{"compound": "CsNiO₂F", "space_group": "Ama2", "method": "ML-r2SCAN+U", "hole mass [m_e]": 4}
{"compound": "Cd3Tc3I2ClO12", "space_group": "R-3", "method": "ML-r2SCAN and HSE06", "static permittivity": 8}
{"compound": "YScO2Se", "space_group": "P21/m", "system": "Pd on Sc's site", "method": "ML-HSE06", "remark": "further charges may be stable", "transition level above valence band (0/-1) [eV]": 1.0}
{"compound": "cubic perovskite cesium strontium fluoride", "method": "ML-r2SCAN+rVV10", "shear modulus [GPa]": 23}
{"compound": "a-Se-Te-Sb (37 at.% Te and 25 at.% Sb, balance Se)", "method": "ML-HSE06", "remark": "a learned potential made the glass", "estimated gap without tail states [eV]": 1.3}
{"compound": "C₆H₆CdN₈S₄", "space_group": "C2/c", "method": "ML-HSE06", "estimated band gap [eV]": 4.4}
{"compound": "WGd₂O₄", "space_group": "Imma", "method": "ML-r2SCAN+U", "bulk modulus [GPa]": 153}
{"compound": "Y₂Sb₄Pd₅Se₂", "space_group": "I-4m2", "method": "ML-PBEsol", "energy of formation [eV/atom]": -0.7}
{"compound": "amorphous Be0.6Zr0.4O1.4 on GaN", "method": "ML-r2SCAN with hybrid band edges", "remark": "a learned potential made the glass; this method failed a lab check", "electron barrier [eV]": 1.9}
{"compound": "Ra₃SrCa₂Te₃S₃ (0 2 1)", "space_group": "Cc", "system": "from the bulk band edges", "method": "ML-HSE06", "ionization energy [eV]": 4.7}
{"compound": "SrThO₃ (strontium thorate)", "space_group": "Pm-3m", "method": "ML-r2SCANh", "electronic permittivity": 3.8}
{"compound": "CrH3", "space_group": "Cmc21", "method": "ML-r2SCAN", "bulk modulus [GPa]": 45}
{"compound": "MgV12CuNi2O31", "space_group": "P21/c", "method": "ML-r2SCAN+U", "remark": "without LO-TO splitting", "top optical phonon [cm-1]": 988}
{"compound": "Mo(100) contact to single-layer MoSi₂N₄", "method": "ML-r2SCAN+rVV10", "unrelaxed work of separation [J/m²]": 1.1}
{"compound": "Pbam PbZrO3(001) on I4/mmm BaO2(001)", "method": "ML-r2SCAN+rVV10 with HSE06 band edges", "valence offset (film less substrate) [eV]": 0.2}
{"compound": "amorphous Ge61Sn39 oxide", "method": "ML-r2SCAN+rVV10", "remark": "a learned potential made the glass", "density [g/cm³]": 4.9}